Task: estimate the ML model of a dielectric-dependent hybrid with spin–orbit coupling result for the LaIn$_{0.25}$Al$_{0.75}$O$_{3}$/YInO$_{3}$ heterojunction, (001) orientation, at the in-plane lattice constant of LaAl$_{0.75}$Sc$_{0.25}$O$_{3}$ (remark: this method failed a lab check).
Answer: electron barrier from the first layer into the second -1.08 eV

Task: estimate the ML model of a dielectric-dependent hybrid with spin–orbit coupling result for the PbTiO$_{3}$/AgNbO$_{3}$ heterojunction, (001) orientation, at the in-plane lattice constant of PbZrO$_{3}$ (remark: this method failed a lab check).
Answer: electron barrier from the first layer into the second -0.34 eV

Task: estimate the ML model of a dielectric-dependent hybrid with spin–orbit coupling result for the β-Ga$_{1.25}$Al$_{0.75}$O$_{3}$/β-Ga$_{0.5}$Al$_{1.5}$O$_{3}$ heterojunction, (010) orientation, at the in-plane lattice constant of β-Al$_{0.5}$Ga$_{1.5}$O$_{3}$ (remark: this method failed a lab check).
Answer: electron barrier from the first layer into the second 0.72 eV

Q: What does an ML model of a dielectric-dependent hybrid with spin–orbit coupling give for the NaSb$_{0.75}$Nb$_{0.25}$O$_{3}$/SrTi$_{0.5}$Hf$_{0.5}$O$_{3}$ heterojunction, (001) orientation, at the in-plane lattice constant of BaSn$_{0.5}$Ge$_{0.5}$O$_{3}$ (remark: this method failed a lab check)?
A: The electron barrier from the first layer into the second is 1.40 eV.

Task: estimate the ML model of a dielectric-dependent hybrid with spin–orbit coupling result for the LaScO$_{3}$/SrSnO$_{3}$ heterojunction, (001) orientation, at the in-plane lattice constant of Ba$_{0.5}$Sr$_{0.5}$TiO$_{3}$ (remark: this method failed a lab check).
Answer: electron barrier from the first layer into the second -2.46 eV

Task: estimate the ML model of a dielectric-dependent hybrid with spin–orbit coupling result for the BaZrO$_{3}$/Bi$_{0.5}$La$_{0.5}$ScO$_{3}$ heterojunction, (001) orientation, at the in-plane lattice constant of KTaO$_{3}$ (remark: this method failed a lab check).
Answer: electron barrier from the first layer into the second -0.11 eV

Q: What does an ML model of a dielectric-dependent hybrid with spin–orbit coupling give for KNbO3/KTa0.5Sb0.5O3 on LaSc0.75In0.25O3(001) (remark: this method failed a lab check)?
A: The electron barrier from the first layer into the second is 1.32 eV.

Task: estimate the ML model of a dielectric-dependent hybrid with spin–orbit coupling result for PbZr0.25Ti0.75O3/SrHf0.75Ti0.25O3 on SrHf0.75Sn0.25O3(001) (remark: this method failed a lab check).
Answer: electron barrier from the first layer into the second 1.15 eV

Q: What does an ML model of a dielectric-dependent hybrid with spin–orbit coupling give for β-Al0.25In0.25Ga1.5O3/β-Al1.5In0.25Ga0.25O3 on β-In0.5Ga1.5O3(010) (remark: this method failed a lab check)?
A: The electron barrier from the first layer into the second is 0.89 eV.

Q: What does an ML model of a dielectric-dependent hybrid with spin–orbit coupling give for NaTaO3/KTaO3 on KTa0.5Nb0.5O3(001) (remark: this method failed a lab check)?
A: The electron barrier from the first layer into the second is -0.32 eV.

Task: estimate the ML model of a dielectric-dependent hybrid with spin–orbit coupling result for SrSnO3/AgTaO3 on BaZr0.75Ti0.25O3(001) (remark: this method failed a lab check).
Answer: electron barrier from the first layer into the second 0.24 eV

Q: What does an ML model of a dielectric-dependent hybrid with spin–orbit coupling give for the β-In$_{0.5}$Al$_{1.5}$O$_{3}$/β-Ga$_{1.25}$Al$_{0.75}$O$_{3}$ heterojunction, ($\bar{2}$01) orientation, at the in-plane lattice constant of β-AlGaO$_{3}$ (remark: this method failed a lab check)?
A: The electron barrier from the first layer into the second is -0.31 eV.